A fitted model's guesses for known or invented materials (not simulated directly).

Ag3HfO4 [#218], neutral vacant oxygen site, O-rich / ML-r2SCAN / ΔEf 1.36 eV